These calculated values have been blurred a little, so none is exact.

Within approximate r2SCAN with HSE06 band edges, the p-type barrier height for TiPt8 deposited on GaN(000-1) (remark: this method failed its lab check) comes to about 3.10 eV.
At the approximate r2SCAN with HSE06 band edges level, the p-type barrier height for MgY deposited on GaN(000-1) (remark: this method failed its lab check) is 3.54 eV.
Using approximate r2SCAN with HSE06 band edges, we find that the p-type barrier height for Pd2As deposited on ZnO(0001) (remark: this method failed its lab check) is 2.32 eV.
At the approximate r2SCAN with HSE06 band edges level, the p-type barrier height for Zr3Ir deposited on a-ZrO2 (remark: a learned potential made the glass; doubtful) is 4.21 eV.
Modelling Cmc21 MoP2(010) on Fm-3m NaF(100) (remark: this method failed a lab check: a barrier's change between two metals on one substrate) with approximate r2SCAN+rVV10 with HSE06 band edges, one finds that the p-type barrier height is 3.95 eV.
When Ag on AlAs(110) (remark: this method failed a lab check: a barrier's change between two contacts on one III–V crystal; this method failed a lab check: a barrier's change between two nitrides or other such compounds on Si or Ge) is treated with approximate r2SCAN with HSE06 band edges, the p-type barrier height is 0.80 eV.
Question: For monolayer ZrNCl on Tl(0001) (remark: this method failed a lab check: a barrier's change between two contacts, against spectra), what is the p-type barrier height in approximate r2SCAN+rVV10 with HSE06 band edges? Answer: about 3.11 eV.
For Ca5Au3 deposited on Si(111) (remark: this method failed its lab check), the p-type barrier height expected from approximate r2SCAN with HSE06 band edges is 0.9 eV.
For W5Si3 deposited on Si(111), with interfacial Ca (remark: this method failed its lab check), the p-type barrier height at the approximate r2SCAN with HSE06 band edges level of theory is about 1.0 eV.
